Machine-learning estimates, not calculations

ML-estimated r2SCAN+rVV10 run on Pnma YF3(010) on F-43m CuI(100) finished: W_sep = 0.22 J m⁻²